lithium zirconium nitride LiZr7N8 (space group Fm-3m) / ML-DFT (r2SCAN) / Young's modulus: 416 GPa